Formula, Space group, Theory, Stabilisation energy of the electron polaron [meV]
orthorhombic magnesium dichloride, "Ibam, orthorhombic", ML-r2SCAN+rVV10 and r2SCAN, 80
hexagonal KMgBe₃F₉, "P6̄c2, hexagonal", ML-DFT-r2SCAN, 261
monoclinic Li₂ZrSe₃, "C2/m, monoclinic", ML-DFT-r2SCAN, 55
Ba3Al3Ge2SbO14, Pbam, ML-DFT-r2SCAN, 132
tetragonal HoAgOSe, "P4/nmm, tetragonal", ML-DFT-r2SCAN, 36
orthorhombic LaTeCl, "Pnma, orthorhombic", ML-r2SCAN+rVV10 and r2SCAN, 31
cubic Ca₂CoTe₂O₇, "F4̄3m, cubic", ML-DFT-r2SCAN, 171
rhombohedral Ge₂₄PN₃₁, "R3m, rhombohedral", ML-DFT-r2SCAN, 50